## MnNiO₄F₄ in No. 8
ML-r2SCAN+U+rVV10 shifted to the HSE06 gap results
E_onset (direct absorption, α = 1/μm): 2.37 eV

## Y₁₀Sc₅Ti₃Cu₁₈ in No. 71
ML-DFT-r2SCAN results
imaginary dielectric function ε2 (interband only) at 1 eV: 30.1

## Cu₅Sn₄Pt₆S₉ in No. 15
ML-DFT-r2SCAN results
mean sound velocity vm: 2.28 km s⁻¹

## ZnZr₂V₂N₃ in No. 194
ML-DFT-r2SCAN results
total DOS at the Fermi energy: 0.367 per eV per atom

## Ba₃Sc₂Te₆ in No. 139
ML-DFT-r2SCAN results
largest gap in the vibrational density of states (VDOS): 27 cm^-1

## Cs₃MnCl₅ in No. 81
ML-r2SCAN+U results
electron density-of-states effective mass: 2.53 m_e

## DyY₃S₄ in No. 223
ML-DFT-r2SCAN results
imaginary dielectric function ε2 (interband only) at 1.5 eV: 1.07

## Na2PdRh2O6 in C2/m
ML-r2SCAN + SOC results
valence-band spin-splitting energy: 0.00 meV

## CaScBa₄Al₂ in No. 166
ML-DFT-r2SCAN results
atomization energy per atom: 2.72 eV atom⁻¹

## Ca₂Au₃Co₄Ge₂ in No. 123
ML-DFT-r2SCAN results
intensity reflection coefficient at 550 nm: 54.1 %

## Sr2Mn2SnO8 in C2/m
ML-r2SCAN+U results
net magnetization: 0.001 μ_B/atom

## YZr₂Ir₁₅ in No. 156
ML-DFT-r2SCAN results
net magnetization: 0.000 μ_B/atom

## TbPt₂P₂ in No. 139
ML-DFT-r2SCAN results
intensity reflection coefficient at 650 nm: 48.4 %

## Ca₂LaAlO₅ in No. 46
ML-DFT-r2SCAN results
gap to the next-higher conduction band: 0.59 eV

## RbBS₃ in No. 14
ML-DFT-r2SCAN results
F_vib including zero-point energy at 100 K: 49.8 meV atom⁻¹

## HgCdTe₂(100) (P4̄m2) [zincblende (110)] covered by indium monoselenide (0001) (R3m), fit 2
ML-r2SCAN+rVV10 results
interface dipole potential step ΔV: 0.07 eV

## BaSn3Ti4O12 in Im-3
ML-r2SCAN shifted to the HSE06 gap results
predicted E_onset − Eg: 0.294 eV

## Fe4Al in I4/m
ML-DFT-r2SCAN results
V/N: 12.1 A^3/atom

## Ba₅CaPt₄ in No. 12
ML-DFT-r2SCAN results
D(EF) with spin-orbit interaction: 0.399 per eV per atom

## CdSc₄N₃ in No. 194
ML-DFT-r2SCAN results
imaginary dielectric function ε2 (interband only) at 3 eV: 5.35

## Ta₃Ir₂Ni in No. 123
ML-DFT-r2SCAN results
ρ0λ product: 7.9 ×10⁻¹⁶ Ω m²

## Zr₂Cu₃Sn in No. 115
ML-DFT-r2SCAN results
D(EF) with spin-orbit interaction: 0.508 per eV per atom

## Mg₈InBiP₂Se₈ in No. 156
ML-r2SCAN+rVV10 shifted to the HSE06 gap results
birefringence Δn at long wavelengths: 0.071

## W₂FeGe₃ in No. 65
ML-DFT-r2SCAN results
volume-normalised absorption cross-section of a small spherical particle in water over 400–700 nm: 11.4 μm²/μm³